Output of a DFT surrogate for materials that may not exist

We ran ML-r2SCAN on amorphous Si52Se48 (remark: a learned potential made the glass) and found that its zero-frequency dielectric constant is 8.1. We ran ML-r2SCAN on BaThGaFeO6 (space group R-3) and found that its estimated band-gap energy is 1.88 eV.